Approximate values from a learned model for materials that may not exist:

We ran ML-r2SCAN+U on Ca$_3$TiMn$_2$O$_9$ (space group No. 5) and found that its predicted band gap is 1.54 eV.
We ran ML-r2SCAN+U on TiTaVO$_6$ (space group No. 102) and found that its mean electron mass is 4.3 m_e.
When InZr$_2$S$_4$ (space group No. 8) is calculated with ML-r2SCAN+rVV10, the bulk modulus is 36.4 GPa.
We ran an ML model of the study of adsorption in HSE06+D4 (starting from r2SCAN's structures) on the (010) surface of Mn2Cr(BiO3)3 (space group C2/c) and found that its adsorption energy of OH by HSE06+D4 is 0.10 eV.
We ran ML-r2SCAN+rVV10 on SiC$_2$N$_6$H$_{12}$F$_6$ (space group No. 12) and found that its hole mass is 4.2 m_e.
We ran ML-r2SCAN meta-GGA on the (103) facet of CeNi$_2$Ge$_2$ (space group No. 139) and found that its work function is 3.95 eV.
When MgZr$_3$NiAu$_2$Al$_2$ (space group No. 38) is calculated with ML-r2SCAN meta-GGA, the plasma frequency is 2.86 eV.
We ran ML-r2SCANh on ZnCd$_3$Si$_2$Se$_2$S$_6$ (space group No. 18) and found that its static permittivity is 8.1.